# A fitted model's guesses for possibly hypothetical materials (not first-principles results)

With ML-DFT-r2SCAN, we obtain for the a-ZrO₂/crystalline V₃TiN₄ interface (remark: a learned potential made the glass) a rigid work of separation of 1.83 J/m^2.
Calculations on the a-ZrO₂/PbW interface with ML-DFT-r2SCAN (remark: a learned potential made the glass) yield a rigid work of separation of 0.35 J/m^2.